1. Mn2B2IrRh2W2 in Pnma: ML-r²SCAN bandwidth of hyperbolic dispersion 0.000 eV
2. Y3Cr2Ge4 in P-1: ML-r²SCAN elastic constant C66 69.2 GPa
3. Zn5Ni24FeO30 in C2/m: ML-r2SCAN+U shifted to the HSE06 gap limiting efficiency of a 0.5-micrometre-thick solar cell based on the direct absorption spectrum 1.5 %
4. Mg4RhAg3 in P4/mmm: ML-r²SCAN optical absorption per unit volume of a small spherical particle in water between 700 and 1350 nm 2.73 μm²/μm³
5. Gd3CuGeS7 in P63, absolute temperature 300 K: ML-r²SCAN median heat-carrier lifetime 16.6 ps
6. Fe3SbO in P4/mmm: ML-r²SCAN maximum atomic magnetic moment μ_max 3.04 μ_B
7. PtCu2O5 in I4/mmm: ML-r²SCAN elastic constant C33 243 GPa
8. Ca8IrIn2 in C2/m: ML-r²SCAN (remark: probably metallic, and in good metals electrons carry most of the heat) minimum lattice contribution to the thermal conductivity 0.443 W/(m·K)
9. Ba2SrCa3In6Pd5Pt10 in P3m1: ML-r²SCAN luminous transmittance of a 10 nm thick film 32.3 %
10. K18Tl3BiP8 in Cc: ML-r2SCAN+rVV10 energy of the next conduction band above the lowest one 0.14 eV
11. CoIrSi in P-6m2: ML-r²SCAN first (lowest) plasmon energy 22.2 eV
12. Hf3Rh5/GaN(10-10) stack: ML-r2SCAN with HSE06 band edges (remark: this method failed a lab check) Schottky barrier Φp 2.30 eV
13. BaSrAlTaO6 in F-43m: ML-r2SCAN and HSE06 strongest infrared line wavenumber 290 cm⁻¹
14. MgZnLa2 in Cmcm: ML-r²SCAN ratio of bulk modulus to shear modulus 1.85
15. TaAs(001) grown on CdAs2O6(10-11): ML-r2SCAN+rVV10 interface dipole -1.16 eV
16. CuSrCr4Se8 in F-43m: ML-r²SCAN saturation magnetization 0.410 T